<!-- SrTlCu$_4$ ML-estimated Debye temperature Θ_D: 280 kelvins -->
<!-- Au3TaP4 ML-estimated Debye temperature Θ_D: 240 kelvins -->
<!-- SmSeTe [P$\bar{3}$m1, trigonal] ML-estimated Debye temperature Θ_D: 180 kelvins -->
<!-- Co$_5$SiB$_2$ ML-estimated Debye temperature Θ_D: 510 kelvins -->
<!-- Al$_2$CuS$_3$ ML-estimated Debye temperature Θ_D: 340 kelvins -->
<!-- MgSn2Te4 ML-estimated Debye temperature Θ_D: 150 kelvins -->
<!-- VIr$_2$Sn ML-estimated Debye temperature Θ_D: 290 kelvins -->